Machine-learning estimates, not calculations

Within surrogate r2SCAN+rVV10, Fm-3m Pt(111) on Pnma CoB(001) is found to have a work of separation of 4.5 J m⁻². the Ta-terminated Ta2B(001)/Tl(0001) interface was studied in surrogate r2SCAN+rVV10 (remark: this method has passed no lab check, and failed one on pairs that react), where its work of separation equals 2.1 J m⁻². Within surrogate r2SCAN+rVV10, Ce(111) on ZrO2(101) (tetragonal zirconia structure) (remark: this method failed a lab check: a work of adhesion's change between two substrates) is found to have a work of separation of 1.7 J m⁻². Co2FeAl(111) [Fm-3m] with a Nb2Se3(10-1) [P2_1/m] overlayer was studied in surrogate r2SCAN+rVV10, where its work of separation equals 1.8 J m⁻². Fm-3m Pb(100) on Pnma CaTiO3(010) was studied in surrogate r2SCAN+rVV10 (remark: this method failed a lab check: work of separation), where its work of separation equals 0.5 J m⁻². Within surrogate r2SCAN+rVV10, Fm-3m Rh2P(111) on P63/mmc NiSb(10-10) is found to have a work of separation of 1.8 J m⁻². Within surrogate r2SCAN+rVV10, TiAl(110) [P4/mmm] with a NiSi2(110) [Fm-3m] overlayer is found to have a work of separation of 3 J m⁻². Within surrogate r2SCAN+rVV10, MgPd(110) [Pm-3m] with a Nb(111) [Im-3m] overlayer is found to have a work of separation of 2.8 J m⁻². Pnma ZrPtGe(001) on Fm-3m Ca(100) was studied in surrogate r2SCAN+rVV10, where its work of separation equals 2.8 J m⁻². Within surrogate r2SCAN+rVV10, W2B(101) [I4/mcm] with a ZrMo2(110) [Fd-3m] overlayer is found to have a work of separation of 6.4 J m⁻². HfH2(112) [I4/mmm] with a Cu(100) [Fm-3m] overlayer was studied in surrogate r2SCAN+rVV10, where its work of separation equals 2.5 J m⁻². Within surrogate r2SCAN+rVV10, WB2(0001) [P6_3/mmc] with a BaPd(010) [Cmcm] overlayer is found to have a work of separation of 1.7 J m⁻². BiInO3(100) [Pna2_1] with a SrSnO3(001) [Pnma] overlayer was studied in surrogate r2SCAN+rVV10, where its work of separation equals 2.6 J m⁻². Within surrogate r2SCAN+rVV10, Zr2Ni(110) [I4/mcm] with a NbIr3(100) [Pm-3m] overlayer is found to have a work of separation of 5.6 J m⁻². Within surrogate r2SCAN+rVV10, TmNiSb(110) [F-43m] with a ScSi(010) [Cmcm] overlayer (remark: this method failed a lab check: work of separation) is found to have a work of separation of 2.2 J m⁻². Within surrogate r2SCAN+rVV10, BAs(110) [F-43m] with a Pt2Si(112) [I4/mmm] overlayer (remark: this method failed a lab check: work of separation) is found to have a work of separation of 2 J m⁻².